Machine-learning estimates, not calculations

With estimated HSE06, we obtain for a complex of a C atom occupying an Al site and Sc at an Al site in α-Al2O3 (remark: shallow levels aren't counted) a transition level for -4/-5 relative to the VBM of 7.15 eV. Calculations on a nearest-neighbor pair of substitutional La on the Hf sublattice and a F_O substitution in monoclinic HfO2 (P21/c) with ML-estimated HSE06 (remark: shallow levels aren't counted) yield a 0/-2 ionization level above the VBM of 5.6 eV.